Output of a DFT surrogate for materials that may not exist (not calculations):

Compound & Space group & Case & Functional & Remark & Result \\
\hline
BaAl14Ni7WO32 & Pca21 & - & ML-HSE06 & - & electronic permittivity 3.46 \\
Os–diamond(111) interface & - & - & ML-r2SCAN with HSE06 band edges & this method failed a lab check & electron barrier 4.45 eV \\
PtNbCo2 & Cmcm & - & ML-r²SCAN & - & resistivity at 300 K 31.1 μΩ cm \\
ScNi2Ga on H-terminated diamond(001) & - & - & ML-r²SCAN & - & interface energy 1.41 J/m² \\
Y5Co2Rh & I4/mcm & - & ML-r2SCAN+rVV10 & - & estimated band gap 0.00 eV \\
LiYF4(101) (scheelite type)–Tl(0001) interface & - & - & ML-r2SCAN+rVV10 with HSE06 band edges & - & electron barrier 3.47 eV \\
copper-cobalt-silicon-hydrogen glass (39 at.% Cu, 10 at.% Co, 10 at.% Si and 41 at.% H, ρ = 2.261 g/cm³) & - & - & ML-r²SCAN & a learned potential made the glass & static dielectric constant 15.6 \\
RbLiO2 & P21/m & (001) surface & ML-r²SCAN & - & surface energy 0.29 J/m2 \\
Zr2HfSiO8 & I-42m & - & ML-r²SCAN & - & electronic permittivity by r2SCAN 4.59 \\
BeCaSi & F-43m & (311) slab & ML-r²SCAN & - & work function 3.10 eV \\
amorphous Mg49Ni32C11Si8 oxide & - & - & ML-r2SCAN+rVV10 & a learned potential made the glass & density 3.61 g/cm³ \\
TaHfN2 & P4/mmm & (110) slab & ML-r²SCAN & - & adsorption energy of N by r2SCAN -0.66 eV \\
TaB(111) (CrB type)–Sn(100) interface & - & - & ML-r2SCAN+rVV10 & this method failed a lab check & work of separation 2.26 J/m² \\
TiAgZn & P4/nmm & - & ML-r²SCAN & - & bulk modulus 110 GPa \\
β-AlxIn1−xGaO3 (x = 0.75)/β-Al1.25In0.25Ga0.5O3 heterojunction on β-Al1.5Ga0.5O3(−201) & - & - & an ML model of a dielectric-dependent hybrid+SOC & this method failed a lab check & hole barrier from the first layer into the second 0.17 eV \\
Pt2Si(101) (ThH2 type)–Sb(0001) interface & - & - & ML-r2SCAN+rVV10 & this method failed a lab check & work of separation 1.25 J/m² \\
Co2C & I4/mcm & (211) slab & ML-r²SCAN & - & surface energy 2.15 J/m2 \\
HfMgTeO6 & P-31c & 300 K & ML-r²SCAN & - & isotopically pure lattice thermal conductivity 5.1 W/(m K) \\
Be2Ge2AsP3 & C2 & Ga(Ge) center & ML-r2SCAN with HSE06 band edges & further charges may be stable & transition level above valence band (0/-1) 0.03 eV \\
CsMgPO4·6H2O & P63mc & - & ML-r2SCAN+rVV10 & - & hole mass 14.4 m_e \\
a-Er0.7Hf0.3O1.65 deposited on GaN & - & - & ML-r2SCAN with hybrid band edges & a learned potential made the glass; this method failed a lab check; 4f levels left out & electron barrier 1.56 eV \\
Ta2TiN3 & P63/mmc & - & ML-r²SCAN & - & resistivity at 300 K 46.0 μΩ cm \\
Zn-In-Si-O glass (cation ratio Zn:In:Si = 56:34:10) & - & - & ML-r²SCAN & a learned potential made the glass & static dielectric constant 13.1 \\
Ca3Al2F12 & P1 & interstitial Al & ML-HSE06 & further charges may be stable & transition level above valence band (+1/0) 8.14 eV \\